Ta3W (Immm) was studied in ML-r2SCAN, where its plasma frequency equals 6.95 eV.
a-B-Sn-Mg-O-N (cation ratio B:Sn:Mg = 49:37:14, N/(N+O) = 0.2) was studied in ML-r2SCAN+rVV10 (remark: a learned potential made the glass), where its Young's modulus equals 84 GPa.
Within ML-r2SCAN, a neutral N vacancy in Pd5SnN (P4/mmm) (N-rich) is found to have a formation energy of 0.04 eV.
Within ML-r2SCAN+rVV10, the RuAl(110)/1L PtSe2 contact is found to have a unrelaxed work of separation of 1.81 J/m².